Estimates for ideal, clean interfaces

compound & functional & remark & result \\
\hline
tetragonal CuAu(001) on a rhombohedral Zr$_{3}$O(11$\bar{2}$3) substrate & ML-estimated r2SCAN+rVV10 & - & work per unit area to separate the interface into two free surfaces 3.78 J/m2 \\
P63/mmc NiAs(10-10) on Pnma Li3PO4(100) & ML-estimated r2SCAN+rVV10 & this method failed a lab check: work of separation & work per unit area to separate the interface into two free surfaces 0.3 J/m2 \\
P-3m1 Ti2O(0001) on P42/mnm RuO2(100) & ML-estimated r2SCAN+rVV10 & - & work per unit area to separate the interface into two free surfaces 6.98 J/m2 \\
cubic nickel disilicide (110) on a cubic ZrMo$_{2}$(110) substrate & ML-estimated r2SCAN+rVV10 & - & work per unit area to separate the interface into two free surfaces 4.14 J/m2 \\
hexagonal tungsten carbide (10$\bar{1}$1) on an orthorhombic hafnium pentatelluride (010) substrate & ML-estimated r2SCAN+rVV10 & - & work per unit area to separate the interface into two free surfaces 1.45 J/m2 \\
cubic platinum(100) on a tetragonal HgCdTe$_{2}$(001) [zincblende (100)] substrate & ML-estimated r2SCAN+rVV10 & this method failed a lab check: work of separation & work per unit area to separate the interface into two free surfaces 2.1 J/m2 \\
hexagonal tungsten carbide (10$\bar{1}$1) on a cubic germanium(110) substrate & ML-estimated r2SCAN+rVV10 & this method failed a lab check: work of separation & work per unit area to separate the interface into two free surfaces 3.15 J/m2 \\
cubic niobium(100) on a tetragonal calcium tungstate (001) substrate & ML-estimated r2SCAN+rVV10 & this method failed a lab check: work of separation & work per unit area to separate the interface into two free surfaces 1.93 J/m2 \\
molybdenum(110) deposited on vanadium nitride (001) & ML-estimated r2SCAN+rVV10 & this method has passed no lab check, and failed one on pairs that react & reversible work per unit area to separate the interface into two free surfaces 2.87 J/m2 \\
CuAu(101) on CaTiO3(001) (orthorhombic perovskite structure) & ML-estimated r2SCAN+rVV10 & this method failed a lab check: a work of adhesion's change between two substrates & reversible work per unit area to separate the interface into two free surfaces 0.76 J/m2 \\
tetragonal HfSiS(001) on an orthorhombic zirconia(100) substrate & ML-estimated r2SCAN+rVV10 & this method failed a lab check: work of separation & work per unit area to separate the interface into two free surfaces 1.97 J/m2 \\
cubic yttrium phosphide (100) on a tetragonal dimolybdenum boride (001) substrate & ML-estimated r2SCAN+rVV10 & - & work per unit area to separate the interface into two free surfaces 3.3 J/m2 \\
hexagonal Zr$_{5}$Ge$_{3}$(10$\bar{1}$0) on a tetragonal copper cadmium germanium selenide (001) substrate & ML-estimated r2SCAN+rVV10 & this method failed a lab check: work of separation & work per unit area to separate the interface into two free surfaces 2.51 J/m2 \\
monoclinic molybdenum dioxide (100) on a cubic ScPt$_{3}$(111) substrate & ML-estimated r2SCAN+rVV10 & - & work per unit area to separate the interface into two free surfaces 2.46 J/m2 \\
cubic rhodium(110) on a cubic gold(100) substrate & ML-estimated r2SCAN+rVV10 & - & work per unit area to separate the interface into two free surfaces 3.27 J/m2 \\
orthorhombic calcium zirconate (010) on a cubic strontium oxide (100) substrate & ML-estimated r2SCAN+rVV10 & - & work per unit area to separate the interface into two free surfaces 1.04 J/m2 \\
cubic molybdenum(110) on a tetragonal lutetium orthovanadate (100) substrate & ML-estimated r2SCAN+rVV10 & this method failed a lab check: work of separation & work per unit area to separate the interface into two free surfaces 1.35 J/m2 \\
hexagonal Nb$_{4}$AlC$_{3}$(0001) on an orthorhombic copper zinc silicon sulfide (010) substrate & ML-estimated r2SCAN+rVV10 & this method failed a lab check: work of separation & work per unit area to separate the interface into two free surfaces 1.87 J/m2 \\
I41md NbAs(001) on I4/mmm Ca4Sb2O(001) & ML-estimated r2SCAN+rVV10 & this method failed a lab check: work of separation & work per unit area to separate the interface into two free surfaces 2.03 J/m2 \\
rhombohedral Ti$_{5}$Al$_{2}$C$_{3}$(0001) on a cubic potassium manganese fluoride (111) substrate & ML-estimated r2SCAN+rVV10 & this method failed a lab check: work of separation & work per unit area to separate the interface into two free surfaces 2.63 J/m2 \\
orthorhombic V$_{6}$Si$_{5}$(010) on a cubic rubidium iodide (100) substrate & ML-estimated r2SCAN+rVV10 & this method failed a lab check: work of separation & work per unit area to separate the interface into two free surfaces 0.38 J/m2 \\
hexagonal holmium(0001) on a hexagonal YGa$_{2}$(0001) substrate & ML-estimated r2SCAN+rVV10 & - & work per unit area to separate the interface into two free surfaces 2.92 J/m2 \\
orthorhombic zirconium digermanide (021) on a hexagonal Hf$_{5}$Ge$_{3}$(10$\bar{1}$0) substrate & ML-estimated r2SCAN+rVV10 & - & work per unit area to separate the interface into two free surfaces 3.18 J/m2 \\
hexagonal indium nitride (0001)B on a cubic rubidium iodide (100) substrate & ML-estimated r2SCAN+rVV10 & - & work per unit area to separate the interface into two free surfaces 0.57 J/m2 \\